Surrogate-model predictions

## fcc Rh(110)/D88 Ti5Si3(10-11) junction
estimated r2SCAN+rVV10 results
ideal work of separation: 5.85 J/m²

## L21 Co2FeAl(100)/tetragonal Cu2HgSiTe4(001) junction
estimated r2SCAN+rVV10 results
remark: this method failed a lab check: work of separation
ideal work of separation: 2.37 J/m²

## cubic GaN(111)A/cubic HfO2(111) junction
estimated r2SCAN+rVV10 results
ideal work of separation: 1.93 J/m²

## Cu3Au-type PaIr3(110)/orthorhombic SrSnO3(001) junction
estimated r2SCAN+rVV10 results
remark: this method failed a lab check: work of separation
ideal work of separation: 2.92 J/m²

## cubic Ni3Ge(100)/monoclinic InTaO4(010) junction
estimated r2SCAN+rVV10 results
remark: this method failed a lab check: work of separation
ideal work of separation: 2.18 J/m²

## I4/mmm Ba2HfS4(001) on I41/amd TbVO4(110)
estimated r2SCAN+rVV10 results
ideal work of separation: 0.61 J/m²

## α-Mg3Sb2(10-11)/cubic Ar(100) junction
estimated r2SCAN+rVV10 results
ideal work of separation: 0.14 J/m²

## hexagonal Zr5Al3C(10-10)/tetragonal BaTe2(112) junction
estimated r2SCAN+rVV10 results
remark: this method failed a lab check: work of separation
ideal work of separation: 1.77 J/m²

## cubic LaCd(100)/rhombohedral BiFeO3(11-20) junction
estimated r2SCAN+rVV10 results
remark: this method failed a lab check: work of separation
ideal work of separation: 4.19 J/m²

## tetragonal CuAl2(101)/hexagonal NbN(10-10) junction
estimated r2SCAN+rVV10 results
ideal work of separation: 2.33 J/m²

## tetragonal Nb5Ge3(110)/L12 Ni3Si(110) junction
estimated r2SCAN+rVV10 results
ideal work of separation: 5 J/m²

## L12 HfIr3(110)/rhombohedral Sr2NI(0001) junction
estimated r2SCAN+rVV10 results
remark: this method failed a lab check: work of separation
ideal work of separation: 0.68 J/m²

## trigonal Ag2F(01-11)/tetragonal Cu2CdSiTe4(001) junction
estimated r2SCAN+rVV10 results
remark: this method failed a lab check: work of separation
ideal work of separation: 0.79 J/m²

## Fm-3m Co2FeAl(100) on Pm-3m ScAl3(110)
estimated r2SCAN+rVV10 results
ideal work of separation: 4.14 J/m²

## α-Pt2Si(100)/trigonal MgCl2(0001) junction
estimated r2SCAN+rVV10 results
remark: this method failed a lab check: work of separation
ideal work of separation: 0.27 J/m²

## delafossite PtCoO2(01-12)/hexagonal TiB2(10-11) junction
estimated r2SCAN+rVV10 results
ideal work of separation: 2.87 J/m²